Predictions of a model fitted to DFT

With ML-r2SCAN+rVV10, we obtain for H16C14S2I3Br9O4 (space group I-42d) a CBM effective mass of 5.6 m_0.